Note: every value here is a machine-learned estimate of the named method's result; none was calculated or measured. Some random noise has been added.

Modelling an extra Ti atom between lattice sites at the interface between Ni2Si and SiGe(001) (remark: an idealized interface) with ML-estimated r2SCAN, one finds that the dopant segregation energy (best interface site relative to the semiconductor interior, negative if the interface is preferred) is -2.4 eV.
Going by ML-estimated r2SCAN, the energy of segregation (dopant at the optimal interface site minus dopant in the semiconductor) for one Sc atom in an interstitial position where Zr meets Si(111) (remark: an idealized interface) should be -2.7 eV.
Result for Mg on a host lattice site where Er5Si3 meets Si(111) (remark: an idealized interface), ML-estimated r2SCAN level, interfacial segregation energy: -3.06 eV.
With the ML-estimated r2SCAN functional, the interface segregation energy for Pd at an interstitial site at the SiGe(110) face beneath a layer of HfN (remark: an idealized interface) works out to about -1.5 eV.
What does ML-estimated r2SCAN give for the segregation energy (negative when the best interface site is more stable than a site inside the semiconductor) of the Se-on-Si substitution at the buried interface of ErSi-covered Si(110) (remark: an idealized interface)? -2.4 eV.
The ML-estimated r2SCAN value of the segregation energy (best interface site versus semiconductor bulk, negative values favour pile-up) for the Pb/Si(001) interface with an extra C atom between lattice sites (remark: an idealized interface) is -2.0 eV.
This section concerns one C atom in an interstitial position located at the Si(111)/Ti3Pt5 boundary (remark: an idealized interface), whose segregation energy (dopant energy at the best interface site minus that inside the semiconductor) in ML-estimated r2SCAN is -1.82 eV.
